Machine-learning estimates, not calculations

With ML-r2SCAN+rVV10, we obtain for Ag(001) on TiC(110) (rock salt structure) (remark: this method has passed no lab check, and failed one on pairs that react) a work of separation (WoS) of 2.35 J/m2. Calculations on Nb₅Ge₃(110) [I4/mcm] on top of V₃Ge(100) [Pm3̄n] with ML-r2SCAN+rVV10 yield a work of interfacial separation of 4.05 J/m2. Calculations on BaSnF₆(112̄0) [R3̄] on top of LaVO₄(011) [P2₁/c] with ML-r2SCAN+rVV10 yield a work of interfacial separation of 0.68 J/m2. With ML-r2SCAN+rVV10, we obtain for Cu(100) [Fm3̄m] on top of Re(101̄1) [P6₃/mmc] a work of interfacial separation of 4.28 J/m2. With ML-r2SCAN+rVV10, we obtain for ScNi₂(100) [Fd3̄m] on top of Ge(111) [Fd3̄m] (remark: this method failed a lab check: work of separation) a work of interfacial separation of 2.91 J/m2. With ML-r2SCAN+rVV10, we obtain for W₂B(001) [I4/mcm] on top of Bi₂GeO₅(100) [Cmc2₁] (remark: this method failed a lab check: work of separation) a work of interfacial separation of 3.73 J/m2. With ML-r2SCAN+rVV10, we obtain for TiSe(101̄0) [P6₃/mmc] on top of PdCu₃(111) [Pm3̄m] a work of interfacial separation of 1.8 J/m2. With ML-r2SCAN+rVV10, we obtain for Pt(111) deposited on ilmenite-type MgTiO₃(101̄4) (remark: this method failed a lab check: a work of adhesion's change between two substrates) a work of separation (WoS) of 1.08 J/m2. With ML-r2SCAN+rVV10, we obtain for Fe₂B(001) [I4/mcm] on top of Nb₅Si₃(100) [I4/mcm] a work of interfacial separation of 4.43 J/m2. With ML-r2SCAN+rVV10, we obtain for P21/m MoTe2(001) on P21/c Ba2TiO4(010) (remark: this method failed a lab check: work of separation) a work of interfacial separation of 0.33 J/m2. With ML-r2SCAN+rVV10, we obtain for CrB(111) [Cmcm] on top of Li₃As(101̄0) [P6₃/mmc] (remark: this method failed a lab check: work of separation) a work of interfacial separation of 1.31 J/m2. Calculations on Cd(0001) deposited on bismite-type Bi₂O₃(010) with ML-r2SCAN+rVV10 (remark: this method failed a lab check: a work of adhesion's change between two substrates) yield a work of separation (WoS) of 0.47 J/m2.